Machine-learning estimates, not calculations

Q: What does ML-estimated r²SCAN+rVV10 give for P-3m1 BaMg2Bi2(0001) on top of P-3m1 SrMg2Sb2(0001)?
A: The work of separation (WoS) is 1.32 J m-2.

Q: What does ML-estimated r²SCAN+rVV10 give for P4_2/nmc zirconia(001) on top of Fm-3m potassium fluoride (100)?
A: The work of separation (WoS) is 0.74 J m-2.

Task: estimate the ML-estimated r²SCAN+rVV10 result for I4/mcm dizirconium silicide (101) on top of Cmcm SrSn(111).
Answer: work of separation (WoS) 1.63 J m-2

Q: What does ML-estimated r²SCAN+rVV10 give for Fddd RuAl2(001) on top of P2_1 ditellurium pentoxide (001)?
A: The work of separation (WoS) is 1.79 J m-2.

Task: estimate the ML-estimated r²SCAN+rVV10 result for P-3m1 lanthanum oxide (0001) on top of P-31m strontium metaantimonate (11-20).
Answer: work of separation (WoS) 1.83 J m-2

Q: What does ML-estimated r²SCAN+rVV10 give for Pm-3m TmTl(111) on top of P6/mmm hafnium diboride (0001)?
A: The work of separation (WoS) is 3.67 J m-2.

Task: estimate the ML-estimated r²SCAN+rVV10 result for Fd-3m ZrMo2(100) on top of P6_3mc beryllium oxide (10-10) (remark: this method failed a lab check: work of separation).
Answer: work of separation (WoS) 1.32 J m-2

Q: What does ML-estimated r²SCAN+rVV10 give for C2/m TaAs2(10-1) on Fm-3m TaN(100)?
A: The work of separation (WoS) is 1.73 J m-2.